Surrogate-model predictions

{"compound": "monoclinic HfO₂", "system": "interstitial Co diffusion, charge state +3", "method": "ML-HSE06", "migration barrier [eV]": 3.74}